Estimates, from a fitted model

# ML-estimated c lattice parameter [nm]; ML-estimated heat conductivity [W/mK]; ML-estimated hardness [GPa]; ML-estimated energy of formation [eV per atom]
tetragonal BaZn2O3 (P41212) = 0.65, 2.52, 5.1, -2.22
rhombohedral Gd0.39Y0.61Ni3 (R-3m) = 2.64, 15.6, 5.4, -0.37
I4/mcm Fe5Si0.7Ge0.3B2 = 0.97, 11.6, 12, -0.28
tetragonal SrCuPF (P4/nmm) = 0.91, 2.63, 3.4, -1.96
trigonal ZnCoAgN2 (P-3m1) = 0.91, 5.9, 4.8, 0.10
hexagonal AgLi2P (P63/mmc) = 0.84, 5.1, 2.6, -0.55
P3221 Eu(PSr)2 = 0.88, 2.15, 2.8, -1.32
trigonal Dy2H2C (P-3m1) = 0.61, 4.59, 6.3, -0.67
P4/mbm Gd26Ru8Pb9 = 0.60, 2.23, 2.9, -0.57
tetragonal Dy2Pd2Sn (P4/mbm) = 0.339, 17.5, 4.3, -0.96
I4/mmm LaNi2B2 = 1.00, 18.1, 9, -0.48
hexagonal Mg0.97Fe0.03B2 (P6/mmm) = 0.346, 89, 16, -0.23
I4/mmm Na1.88K0.12Ca2Ta3O10 = 2.07, 2.24, 7.4, -3.05
hexagonal O3CdCl3 (P63/m) = 0.79, 1.32, 1.1, -0.54
R-3 KIrCl6 = 1.28, 1.10, 1.1, -0.99
hexagonal RbNbS2 (P63/mmc) = 1.57, 4.16, 3.9, -1.37
rhombohedral Fe3Bi5Cl12 (R-3c) = 1.82, 0.63, 1.0, -0.93
P6/mmm EuRuSi = 0.68, 11.7, 5.8, -0.73
hexagonal CSTi0.87Zr1.13 (P63/mmc) = 1.22, 23.1, 9, -1.45
P4/nmm SrGaO3 = 0.80, 6.3, 7.6, -2.48
tetragonal PrAgP2 (P4/nmm) = 0.96, 14.4, 3.6, -0.88
tetragonal TlCo2O2 (I4/mmm) = 1.28, 7.0, 4.1, -0.92
rhombohedral NaCeSe2 (R-3m) = 1.84, 1.73, 1.7, -1.96
trigonal Ca3P6N8O6 (P-3) = 0.64, 5.8, 10, -1.78
rhombohedral Sr2Tb3Sb3O14 (R-3m) = 1.54, 1.89, 8, -2.85
hexagonal HfAl0.7Cu1.3 (P63/mmc) = 0.65, 19.1, 8, -0.37
tetragonal Sr3Yb2H2O5 (I4/mmm) = 1.48, 2.35, 5.5, -2.66
hexagonal Dy7.99NiCd5.01 (P63/mmc) = 0.81, 4.72, 2.2, -0.35
hexagonal Y3Al3Si2Ni (P-62m) = 0.401, 14.1, 6.9, -0.79
tetragonal ZrGe0.5As0.7Ir0.032Pt0.768 (P4/nmm) = 0.76, 3.72, 6.4, -1.03
tetragonal Ba3Rh2Se5Cl2 (I4/mmm) = 1.36, 0.80, 2.0, -1.56
tetragonal LiBaN (P42/mmc) = 0.74, 2.16, 3.1, -0.58